Within ML-r2SCAN, rhombohedral Li4ScPu3Se8 (R-3m) is found to have an electronic part of the relative permittivity (ε_el) of 7.38. monoclinic Li4CdSi2S7 (Cc) was studied in ML-HSE06, where its electronic part of the relative permittivity (ε_el) equals 4.08.